- CaMgCo2Ge2 (#6): ML-HSE06 predicted E_g 0.00 eV
- CsRbAlInTe4 (Cmc21): ML-DD-r²SCANH with spin-orbit coupling predicted E_g 2.37 eV
- LiGe15 (Imma): ML-HSE06 predicted E_g 0.00 eV
- Mg5PaSb5 (#12): ML-HSE06 predicted E_g 0.75 eV
- CeGa14B2Ir2C3 (#166): ML-HSE06 predicted E_g 0.00 eV
- SrAu6Bi2 (#71): ML-HSE06 predicted E_g 0.00 eV
- Zn2VBr5F (#107): ML-HSE06 predicted E_g 3.35 eV
- HfCO4 (#15): ML-G0W0 with spin-orbit coupling predicted E_g 7.17 eV
- Tl2MnF4 (#139): ML-HSE06 predicted E_g 3.57 eV
- Ni3CrS4 (Cmmm): ML-HSE06 predicted E_g 0.00 eV
- PtAu2MoO6 (#5): ML-HSE06 predicted E_g 1.41 eV
- Fr2PbICl2F3 (#139): ML-HSE06 predicted E_g 1.78 eV
- Ca3Co2Si3 (#63): ML-HSE06 predicted E_g 0.00 eV
- Mg3GeO5 (#63): ML-HSE06 predicted E_g 4.73 eV
- K2RhAs (#194): ML-HSE06 predicted E_g 0.00 eV
- Sb5Se5S2 (#12): ML-HSE06 predicted E_g 0.00 eV
- Bi4HgSe7 (#164): ML-HSE06 predicted E_g 0.74 eV
- Rb7Cu5O2 (#71): ML-HSE06 predicted E_g 1.46 eV
- C9H6GdN3O7 (#2): ML-HSE06 predicted E_g 3.75 eV
- Ca3Mn2TeO9 (C2/m): ML-HSE06 predicted E_g 1.86 eV
- AgSbSeS (#160): ML-HSE06 predicted E_g 1.27 eV
- In8Tc(AsF6)7F6 (#10): ML-HSE06 predicted E_g 1.96 eV
- monoclinic Y2MoO6: ML-HSE06 predicted E_g 3.36 eV
- F3Nb16O23 (#65): ML-HSE06 predicted E_g 0.00 eV
- Au2GeSe2S (Cmc21): ML-HSE06 predicted E_g 1.19 eV
- Cu8La15ScSe32 (#166): ML-HSE06 predicted E_g 0.04 eV
- zinc tin nitride (#33): ML-HSEsol predicted E_g 1.39 eV
- TiNb16Ni7Se48 (#12): ML-HSE06 predicted E_g 0.00 eV
- Mn6Si5Ni3Ru4 (R3m): ML-HSE06 predicted E_g 0.00 eV
- Bi2Fe2O5 (#2): ML-HSE06 predicted E_g 1.48 eV
- Hf8Mg4Se7N8O (#2): ML-HSE06 predicted E_g 2.04 eV
- Y3ZnGe3 (#187): ML-HSE06 predicted E_g 0.00 eV